Machine-learning estimates, not calculations

Q: What does estimated hybrid DFT (HSE06) give for a pair made of a silver dopant on a titanium site and interstitial chlorine (Ag_{Ti}–Clᵢ) in anatase titanium(IV) oxide?
A: The binding energy (positive if they attract) (Ag_Ti(+1) + Cl_i(+1) → Ag_Ti–Cl_i(+2)) is 0.55 eV.

Q: What does ML-DFT (r2SCAN) give for diffusion of the Nb_{In}-Vac_{In} complex in zinc-blende indium monophosphide (F4̄3m) (doubly negative)?
A: The migration barrier is 1.72 eV.

Task: estimate the ML-estimated hybrid DFT (HSE06) result for a pair made of a phosphorus dopant on a silicon site and interstitial chromium (P_{Si}–Crᵢ) in beta-trisilicon tetranitride (P6₃/m).
Answer: binding energy (positive if they attract) (between neutral defects) 2.85 eV

Task: estimate the ML-predicted hybrid DFT (HSE06) result for Sr migration by the interstitial mechanism in GeO2 (P3121) (α-quartz, charge +2).
Answer: migration barrier 0.37 eV

Task: estimate the ML-predicted hybrid DFT (HSE06) result for interstitial Cu next to interstitial Na in alpha-quartz SiO2 (P3221).
Answer: binding energy (positive if they attract) (Cu_i(-1) + Na_i(+1) → Cu_i–Na_i(0)) 1.8 eV

Task: estimate the ML-hybrid DFT (HSE06) result for a pair made of a tellurium dopant on a nitrogen site and a zirconium dopant on an aluminum site (Te_{N}–Zr_{Al}) in w-aluminium nitride (remark: shallow levels aren't counted).
Answer: transition level above valence band (+4/+3) 0.01 eV

Q: What does surrogate hybrid DFT (HSE06) give for a pair made of an arsenic dopant on an oxygen site and a carbon dopant on a tin site (As_{O}–C_{Sn}) in rutile tin(IV) oxide?
A: The binding energy (positive if they attract) (As_O(+3) + C_Sn(0) → As_O–C_Sn(+3)) is 3.34 eV.

Task: estimate the ML-predicted hybrid DFT (HSE06) result for a pair made of interstitial manganese and interstitial nitrogen (Mnᵢ–Nᵢ) in zinc-blende gallium monoarsenide.
Answer: binding energy (positive if they attract) (Mn_i(+1) + N_i(-1) → Mn_i–N_i(0)) 1.51 eV